Formula, Space group, System, Method, Remark, Result
tetragonal FeGeSn2, No. 136, -, ML-r2SCAN meta-GGA, -, plasma frequency 2.5 eV
"(Tb,V)O_x-inserted amorphous SiO2/HfO2 (inserted cations: 50% Tb, 50% V)", -, -, ML-r2SCAN meta-GGA, a learned potential made the glass; this method failed a lab check; the HfO2 is largely crystalline, threshold shift -0.23 V
NiThN2, P4/mmm, (102) surface, ML-RPBE, -, adsorption energy of H by RPBE -0.7 eV
KTa0.25Sb0.75O3/KTa0.5Sb0.5O3 on NaNbO3(001), -, -, an ML model of a dielectric-dependent hybrid + SOC, this method failed a lab check, electron barrier from the first layer into the second 1.9 eV
AcInO2S, P21/m, -, ML-r2SCAN meta-GGA, -, formation energy -2.5 eV/atom
cubic Ag3F7Rb2SeZn2, No. 221, -, ML-r2SCAN meta-GGA, -, electronic permittivity 3.6
ScRh3/GaAs(001), -, -, ML-r2SCAN meta-GGA, -, interface energy -0.1 J/m²
hexagonal Au5Y (0001) surface, No. 191, -, an ML model of the study of adsorption in HSE06 (starting from r²SCAN's structures), -, adsorption energy of OH by HSE06 -0.3 eV
trigonal BaGe2MgO8Sr2 (10-11) surface, No. 164, from the bulk band edges, ML-r2SCAN meta-GGA, -, ionization potential 4.9 eV
orthorhombic MoRh2 (100) surface, No. 62, -, ML-r2SCAN meta-GGA, -, work function 4.6 eV
tetragonal BaSrTi2O6(100) [perovskite (110)]/rhombohedral RbTmS2(10-14) heterostructure, -, -, ML-r²SCAN+rVV10 with HSE06 band edges, 4f levels left out, valence offset (film less substrate) -1.9 eV
MoSi2/diamond(001), -, -, ML-r2SCAN meta-GGA, -, interface energy 4.6 J/m²